monolayer arsenene on TaC(100)
functional: ML-r2SCAN+rVV10
Wad (unrelaxed): 0.93 J/m^2

single-layer BiOBr in contact with HfTe2
functional: ML-r2SCAN+rVV10
Wad (unrelaxed): 0.20 J/m^2

single-layer HfSe2 in contact with ZrTe2
functional: ML-r2SCAN+rVV10
Wad (unrelaxed): 0.24 J/m^2

single-layer SnS in contact with Ni(100)
functional: ML-r2SCAN+rVV10
Wad (unrelaxed): 2.76 J/m^2

single-layer GaTe in contact with Td-MoTe2
functional: ML-r2SCAN+rVV10
Wad (unrelaxed): 0.22 J/m^2

single-layer ZrNCl in contact with AuIn2(111)
functional: ML-r2SCAN+rVV10
Wad (unrelaxed): 0.29 J/m^2

single-layer Sb2Te3 in contact with Ag(100)
functional: ML-r2SCAN+rVV10
Wad (unrelaxed): 0.85 J/m^2

monolayer WSi2N4 on ZrN(100)
functional: ML-r2SCAN+rVV10
Wad (unrelaxed): 0.61 J/m^2